Compound & Functional & Energy per unit interface area [J/m²] \\
\hline
TiIr contact to 3C-SiC(110) & ML-DFT-r2SCAN & 1.48 \\